Formula & Functional & Electron injection barrier [eV] \\
\hline
Pd(001) in contact with BaO-terminated cubic perovskite-structured BaTiO₃(001) & ML-r2SCAN+rVV10 with HSE06 band edges & 1.8 \\
Mo(110) on LiGaO2(010) (β-NaFeO2 structure) & ML-r2SCAN+rVV10 with HSE06 band edges & 1.0 \\
Al(111) in contact with wolframite-structured InTaO₄(010) & ML-r2SCAN+rVV10 with HSE06 band edges & 1.1 \\
Ta(110) in contact with rock salt-structured NaF(110) & ML-r2SCAN+rVV10 with HSE06 band edges & 1.9 \\
Pt3Sn(111) on TiO2-ended BaTiO3(001) (cubic perovskite structure) & ML-r2SCAN+rVV10 with HSE06 band edges & 0.4 \\
Zn(0001) on BaF2(111) (fluorite structure) & ML-r2SCAN+rVV10 with HSE06 band edges & 3.3 \\
TiN(001) in contact with sinoite-structured Si₂N₂O(110) & ML-r2SCAN+rVV10 with HSE06 band edges & 3.7 \\
K(110) in contact with ilmenite-structured MgTiO₃(0001) & ML-r2SCAN+rVV10 with HSE06 band edges & 0.6 \\
Ag(111) in contact with wurtzite-structured BeO(101̄0) & ML-r2SCAN+rVV10 with HSE06 band edges & 5.2 \\
Co(0001) in contact with fluorite-structured ThO₂(111) & ML-r2SCAN+rVV10 with HSE06 band edges & 2.4 \\
Sn(100) in contact with fluorite-structured CaF₂(111) & ML-r2SCAN+rVV10 with HSE06 band edges & 3.9 \\
CuZn(110) on YVO4(110) (zircon structure) & ML-r2SCAN+rVV10 with HSE06 band edges & 0.3 \\
Re(0001) on ZnTiO3(10−14) (ilmenite structure) & ML-r2SCAN+rVV10 with HSE06 band edges & 1.4 \\
CuPd(110) in contact with wolframite-structured InTaO₄(010) & ML-r2SCAN+rVV10 with HSE06 band edges & 2.2 \\
V(110) in contact with zircon-structured ZrSiO₄(100) & ML-r2SCAN+rVV10 with HSE06 band edges & 1.8 \\
CuAu(101) in contact with andalusite-structured Al₂SiO₅(001) & ML-r2SCAN+rVV10 with HSE06 band edges & 3.9 \\
Fe(110) on La-ended La2SiO5(010) (X1 oxyorthosilicate structure) & ML-r2SCAN+rVV10 with HSE06 band edges & 2.2 \\
Re(0001) in contact with rock salt-structured KCl(001) & ML-r2SCAN+rVV10 with HSE06 band edges & 2.8 \\
TiAl(101) on MgAl2O4(001) (spinel structure) & ML-r2SCAN+rVV10 with HSE06 band edges & 2.7 \\
Co(0001) in contact with rutile-structured MgF₂(110) & ML-r2SCAN+rVV10 with HSE06 band edges & 3.1 \\
Au(001) in contact with delafossite-structured CuAlO₂(011̄2) & ML-r2SCAN+rVV10 with HSE06 band edges & 2.0 \\
Au(001) in contact with rock salt-structured KBr(001) & ML-r2SCAN+rVV10 with HSE06 band edges & 2.9 \\
CuPd(110) in contact with antifluorite-structured Na₂O(111) & ML-r2SCAN+rVV10 with HSE06 band edges & 2.5 \\
Pt(001) in contact with rhombohedral perovskite-structured LaAlO₃(112̄0) & ML-r2SCAN+rVV10 with HSE06 band edges & 2.3 \\